Sr3VHO9 in #17 / ML-HSE06 hybrid DFT / enthalpy of formation: -2.10 eV/atom
lithium cadmium aluminum sulfide (LiCd2AlS4) in #121, F incorporated on the S sublattice, in the growth environment that most promotes this defect / ML-r²SCAN with HSE06 band edges (remark: further charges may be stable) / ΔH_f (E_F = E_VBM + E_g/2): 1.15 eV
Na4SrMn3F12 in Im-3m / ML-r²SCAN+U / predicted E_gap: 3.35 eV
actinium zirconium oxide (Ac2Zr2O7) in #227 / ML-HSE06 hybrid DFT / enthalpy of formation: -3.64 eV/atom
magnesium manganese zinc phosphide (Mg2MnZn3P21) in #5 / ML-r²SCANh / high-frequency dielectric constant: 10.5
Ti5MoRu4 in P4/mmm, (112) surface / ML-r2SCAN meta-GGA / electron work function: 3.95 eV
intermetallic MgScPtCu in #26 / ML-r2SCAN meta-GGA / enthalpy of formation: -0.68 eV/atom
Ba4AlTaO8 in Cmmm, (110) surface, from the bulk band edges / ML-HSE06 hybrid DFT / VBM depth below vacuum: 4.28 eV